None of the values below was calculated or measured; each is a machine-learned estimate of what the named method would yield. Some random noise has been added.

Estimated HSE06 | the Zn_i-Co_Ga complex in GaP (gallium phosphide) | Eb (neutral pair from neutral constituents, energy released on pairing) | 1.6 eV
[estimated HSE06] The E$_{bind}$ (neutral pair from neutral constituents, energy released on pairing) for a pair made of substitutional Cl on the S site and a Ni interstitial defect in 2H-MoS$_2$ is about 0.4 eV.
The predicted interface segregation energy for interstitial hydrogen at the interface of VN on Si (110) (remark: an idealized interface), using estimated r2SCAN, is about -1.3 eV.
System: an interface between Ta3Au and Si (110) containing an extra niobium atom between lattice sites (remark: an idealized interface); functional: estimated r2SCAN; segregation energy (dopant energy at the best interface site minus that inside the semiconductor): about -2.83 eV.
Modelling H on O's site next to Li on Be's site in wurtzite BeO (P63mc) with estimated HSE06, one finds that the binding energy (positive if they attract) (between neutral defects) is about 1.97 eV.
